Estimates, from a fitted model

Columns: ML-estimated bandgap [electron volts]; ML-estimated melting point [K]; ML-estimated thermal conductivity [W/(m K)]; ML-estimated incompressibility [GPa]
PbBr1.7Cl0.3 is 3.7 656 0.402 25.3
monoclinic Ba2Ca2Bi4O10 (P2_1/c) is 3.0 1426 1.17 48.8
Ba10B3Te16Br3Cl12 is 1.9 932 0.55 23.4
CaBiS2Br is 1.7 1128 0.87 36.4
Cs2Cr2PAgS7 is 1.4 1131 0.63 26.4
Ca3In2Cl2O5 is 4.0 1714 3.30 88
Mg0.2Ni0.2Co0.19Mn0.01Na0.2Zn0.2O is 2.0 1665 4.27 160
GdBS3 is 2.8 1431 1.83 67
BaCo2Se3 is 0.53 1326 1.37 39.8
monoclinic Cs2KYI6 (P2_1/c) is 3.8 945 0.469 11.1
BiI0.65Cl0.35O is 1.9 941 0.93 42.5
EuCu1.9Ag0.1SiS4 is 2.4 1368 1.18 69
triclinic BaNa2GeSe3S (P1) is 2.8 1167 0.98 29.3
Sr2CaMoS6 is 1.6 1370 1.16 47.6
Sr2ScTa0.7Nb0.3O6 is 4.1 2701 3.45 161
KRb2BiBr5I is 2.5 824 0.320 12.9